Throughout this document, values are a machine-learned model's estimates of what the named functional would produce, not calculations or measurements. Some random noise has been added.

For an overlayer of gold(001) on zirconium silicate (101) with a sheet density of 6.8e14 Zr atoms per cm² at the buried interface (remark: not checked against measurements), the relaxed adhesion energy (work per area to split the interface, minimized over which surface keeps the impurity) expected from ML-r2SCAN is about 2.0 J m⁻².
For the cadmium(0001)/molybdenum disilicide (110) interface after the addition of B impurities at 7.6e14 cm⁻² (remark: this method has passed no lab check, and failed one on pairs that react), we find the ML-r2SCAN+rVV10 relaxed work of separation (cost per unit area of detaching the film, with the impurity on the more favourable face) to be about 1.55 J m⁻².
For a system consisting of an overlayer of lead(001) on B-terminated niobium diboride (0001) with C at a coverage of 0.88 ML at the buried interface (remark: this method has passed no lab check, and failed one on pairs that react), the ML-r2SCAN+rVV10 impurity-modified work of separation is 0.72 J m⁻².
As for lithium niobate (11-20) covered first with C at 3.3 atoms per nm² and then with tin(100) (remark: not checked against measurements), the relaxed separation work (lower of the values for leaving the impurity on the film or on the substrate) with ML-r2SCAN comes out at 0.6 J m⁻².
Question: For the gallium(010)/rutile-structured titanium dioxide (110) boundary decorated with 7.0 atoms/nm² of Cl (remark: not checked against measurements), what is the film-substrate work of separation (including relaxation, with the impurity remaining on the surface where it is more stable) in ML-r2SCAN? Answer: about 0.34 J m⁻².
The work of separation (relaxed, with the impurity staying on whichever surface gives the lower energy) obtained with ML-r2SCAN for magnesium(0001) on dititanium nitride (111) with Cr at a dose of 3.9e14 cm^-2 where the two meet (remark: not checked against measurements) is about 1.92 J m⁻².
Density functional theory with ML-r2SCAN+rVV10 puts the relaxed separation energy per unit area for the copper(111)-on-Ta-terminated tungsten carbide-structured tantalum nitride (0001) interface carrying F at a coverage of 1/3 ML (remark: this method has passed no lab check, and failed one on pairs that react) at about 1.59 J m⁻².
For a system consisting of VSi-terminated trivanadium silicide (001) covered first with Mg at a dose of 6.9e14 cm^-2 and then with Al3Sc(111) (remark: not checked against measurements), the ML-r2SCAN work of separation is about 1.33 J m⁻².
If ML-r2SCAN+rVV10 is used for the ruthenium(0001)-on-quartz-structured germanium dioxide (0001) interface carrying 3.6e14 B atoms per square centimetre (remark: this method failed a lab check: a work of adhesion's change between two substrates), the resulting relaxed film-substrate work of separation is 1.44 J m⁻².
In this work, the work of separation (relaxed, with the impurity staying on whichever surface gives the lower energy) for the chromium(110)/sodium fluoride (001) interface after the addition of 3.2e14 atoms/cm² of C (remark: not checked against measurements) at the ML-r2SCAN level is 0.27 J m⁻².
ML-r2SCAN+rVV10 interfacial work of separation for an interface holding 0.39 ML of Cl between titanium aluminide (101) and Ti-terminated pentatitanium trisilicide (10-11) (remark: this method has passed no lab check, and failed one on pairs that react): 0.9 J m⁻².
Note on the palladium(111)/tetragonal zirconia-structured hafnium oxide (101) junction incorporating 0.86 ML of S (remark: not checked against measurements): relaxed adhesion energy (work per area to split the interface, minimized over which surface keeps the impurity) with ML-r2SCAN is about 0.2 J m⁻².
For a system consisting of chromium(110) in contact with nickel germanide (210) across an interface containing 1.1e15 atoms/cm² of H (remark: not checked against measurements), the ML-r2SCAN separation energy per unit area (after relaxation, impurity kept on the side that minimizes the energy) is about 1.8 J m⁻².
ML-r2SCAN puts the work of separation for the ruthenium(0001)/molybdenum trioxide (100) boundary decorated with 8.7e14 atoms/cm² of N (remark: not checked against measurements) at about 0.1 J m⁻².
With exchange and correlation described by ML-r2SCAN, the relaxed work of separation (cost per unit area of detaching the film, with the impurity on the more favourable face) for an interface holding B at 1/2 monolayer coverage between molybdenum(110) and lanthanum oxyorthosilicate (100) (remark: not checked against measurements) is about 0.9 J m⁻².
Estimated relaxed separation work for the rhodium(111)/zinc oxide (10-10) stack with an amount of C equivalent to 1/3 ML between the layers (remark: this method failed a lab check: a work of adhesion's change between two substrates) (ML-r2SCAN+rVV10): 1.7 J m⁻².
According to ML-r2SCAN, the work of separation (relaxed, with the impurity staying on whichever surface gives the lower energy) for the interface between lead(001) and tantalum disilicide (10-11) containing 1.56 ML of N (remark: not checked against measurements) equals 0.0 J m⁻².
